Na2MgSi (space group No. 194)
functional: ML-HSE06
predicted smallest valence-to-conduction band separation at the same k-point: 0.65 eV

Mg2ScO2(VO4) (space group No. 15)
functional: ML-r2SCAN
Eg (r2SCAN, no SOC): 3.46 eV

Al3AuO6 (space group No. 148)
functional: ML-r2SCAN
θD (from mean phonon frequency): 856 K

BaPt3Ga5 (space group No. 63)
functional: ML-r2SCAN
−ε1/ε2 at 633 nm: 0.54